Values estimated by a neural network for possibly hypothetical materials (not calculations).

Q: What does ML-r2SCAN with HSE06 band edges give for a LaH2/AlN(000-1) Schottky contact (remark: this method failed a lab check)?
A: The electron barrier height is 2.71 eV.

Q: What does ML-DFT (r2SCAN) give for AgTlF3 (space group Pnma) (remark: without LO-TO splitting)?
A: The top zone-centre optical mode is 396 cm-1.

Task: estimate the ML-r2SCAN+U result for TiRbCs2F6 (space group P-1) (remark: without LO-TO splitting).
Answer: top zone-centre optical mode 514 cm-1

Task: estimate the ML-r2SCAN with HSE06 band edges result for a Sb_Ge center in chalcopyrite BeGeP2 (remark: further charges may be stable).
Answer: (+/0) donor level above the valence band 1.49 eV

Task: estimate the ML-DFT (r2SCAN) result for ZnLi2GeTe4 (space group I-42m).
Answer: ε∞ (r2SCAN) 7.58

Q: What does ML-DFT (r2SCAN) give for Pd2GaFeZn3Ge2 (space group Amm2)?
A: The intrinsic resistivity at 300 K is 59 μΩ-cm.

Q: What does ML-r2SCAN+U and HSE06 give for K2CoO4 (space group R-3m)?
A: The static dielectric constant κ is 7.0.

Task: estimate the ML-DFT (r2SCAN) result for TaCrSr2O6 (space group P21/c).
Answer: isotopically pure average lattice thermal conductivity at 300 K (r2SCAN, BTE) 4.7 W m-1 K-1